Values estimated by a neural network for known or invented materials:

According to ML-DD-RSH-CAM, Ca at the Cu position in Cu<sub>3</sub>Ga<sub>3</sub>Te<sub>4</sub>Se<sub>2</sub> in C2, monoclinic (remark: further charges may be stable) has a (0/+) CTL above the VBM of 1.5 eV.